## Ag6HgS4 (P42/nmc)
ML-r²SCAN + spin-orbit coupling results
valence-band spin-splitting coefficient α: 0.0000 eV Å

## C26Cl22K2F14O4Ir2 (P-1)
ML-r²SCAN + spin-orbit coupling results
valence-band spin-splitting coefficient α: 0.0000 eV Å

## La3GdO4Br4 (P4mm, tetragonal)
ML-r²SCAN + spin-orbit coupling results
valence-band spin-splitting coefficient α: 0.0971 eV Å

## Fr2CeUS6 (Fm-3m, cubic)
ML-r²SCAN + spin-orbit coupling results
valence-band spin-splitting coefficient α: 0.0000 eV Å

## Ca3TiGe2O9 (P-3m1, trigonal)
ML-r²SCAN + spin-orbit coupling results
valence-band spin-splitting coefficient α: 0.0000 eV Å

## Na6SrCa2Ta6O21 (P21/m)
ML-r²SCAN + spin-orbit coupling results
valence-band spin-splitting coefficient α: 0.0000 eV Å

## KNaTaVO6 (C2/c, monoclinic)
ML-r²SCAN + spin-orbit coupling results
valence-band spin-splitting coefficient α: 0.0000 eV Å

## Mn2Sc2S5 (P2_1, monoclinic)
ML-r²SCAN + spin-orbit coupling results
valence-band spin-splitting coefficient α: 0.0597 eV Å